Estimated by a model fitted to DFT

- NbAu2(10-11) grown on TbZn(110): ML-predicted r2SCAN+rVV10 ideal work of separation 3.04 J/m²
- InTaO4(110) grown on Rh2O3(001): ML-predicted r2SCAN+rVV10 ideal work of separation 1.57 J/m²
- Fm-3m TiN(100) on Pm-3m BaSnO3(110): ML-predicted r2SCAN+rVV10 (remark: this method failed a lab check: work of separation) ideal work of separation 2.28 J/m²
- Im-3m Nb(110) on Fm-3m ZrO2(110): ML-predicted r2SCAN+rVV10 (remark: this method failed a lab check: work of separation) ideal work of separation 2.24 J/m²
- I4/m Hf5Te4(110) on P6/mmm YB2(11-20): ML-predicted r2SCAN+rVV10 ideal work of separation 1.65 J/m²
- Co(0001)/TiB(210) interface: ML-predicted r2SCAN+rVV10 (remark: this method has passed no lab check, and failed one on pairs that react) ideal work of separation 4.61 J/m²
- Ir(111) on V2C(111) (ζ-Fe2N structure): ML-predicted r2SCAN+rVV10 (remark: this method has passed no lab check, and failed one on pairs that react) ideal work of separation 4.73 J/m²
- Pt3Si(110) grown on rhombohedral MoS2(0001): ML-predicted r2SCAN+rVV10 (remark: this method failed a lab check: work of separation) ideal work of separation 1.3 J/m²
- Pb(111) on Li3PO4(110) (lithiophosphate structure): ML-predicted r2SCAN+rVV10 (remark: this method failed a lab check: a work of adhesion's change between two substrates) ideal work of separation 0.32 J/m²
- hexagonal ZnS(0001)B grown on SnS2(0001): ML-predicted r2SCAN+rVV10 ideal work of separation 0.12 J/m²
- WSi2(101) grown on Pd2B(110): ML-predicted r2SCAN+rVV10 ideal work of separation 2.69 J/m²
- YCu5(11-21) grown on MgPd(110): ML-predicted r2SCAN+rVV10 ideal work of separation 2.55 J/m²